Estimates, from a fitted model

# ML-estimated energy gap [electron volts]; ML-estimated average volume per atom [Å³]; ML-estimated melting point [kelvins]; ML-estimated energy of formation [eV/atom]
GeSiS4 = 3.55 23 1169 -0.65
ZnSc$_2$O$_4$ = 5.06 11.8 2346 -3.33
Ga$_{0.8}$In$_{0.2}$As$_{0.75}$Sb$_{0.25}$ = 0.77 25 1167 -0.32
Ca$_2$ScAsO$_6$ = 4.03 11.5 2026 -3.02
Na$_2$Zn$_3$S$_4$O$_{12}$ = 5.30 13.9 812 -1.66
SeCl2 = 2.72 29 349 -0.34
InCu3AgS4 = 1.15 18.9 1134 -0.40
YbRbHgSe$_3$ = 1.70 29 1189 -1.31